# Machine-learning estimates for known or invented materials

Ba₀.₅Sr₀.₅Sn₀.₂₅Ti₀.₇₅O₃/BaZrO₃ heterojunction, pseudomorphic on NdScO₃(001) / an ML model of a dielectric-dependent hybrid + spin-orbit coupling (remark: this method failed a lab check) / conduction band step from the first layer to the second layer: 1.3 eV
Al2InFeCu5Sn (P4/mmm) / ML-r²SCAN / bulk elastic modulus: 120 GPa
bilayer CrGeTe₃ / ML-r2SCAN+rVV10 (remark: this method failed a lab check) / W_sep: 0.29 J m⁻²
Ca₂ZnGe₉N₁₄ (Pma2, #28) / ML-HSE06, on the structure from B3LYP / high-frequency dielectric constant (HSE06): 4.6
amorphous Si72Cu28 oxide / ML-r2SCAN+rVV10 (remark: a learned potential made the glass) / mass density ρ_m: 2.7 g/cm3
InAl₃Sb₄ (P-43m, #215), antimony on the indium site (SbIn) / ML-HSE06 (remark: further charges may be stable) / charge-state transition level (0/+1) referenced to the VBM: 0.9 eV
melt-quenched amorphous tantalum indium yttrium oxide (Ta₀.₄₄In₀.₃₅Y₀.₂₁O₁.₉₄) / ML-r2SCAN with HSE06's shift (remark: a learned potential made the glass; this method failed a lab check) / estimated optical band gap (Tauc): 4.5 eV
Sn3Ag on amorphous HfO2 / ML-r²SCAN (remark: a learned potential made the glass) / unrelaxed work of separation: 0.4 J m⁻²